Estimates for ideal, clean interfaces

TaB (010) deposited on LiO (10-10) / ML-r²SCAN+rVV10 (remark: this method failed a lab check: work of separation) / separation work 5.62 J/m2
Ta$_2$C (0001) deposited on ScRh$_3$ (100) / ML-r²SCAN+rVV10 / separation work 6.4 J/m2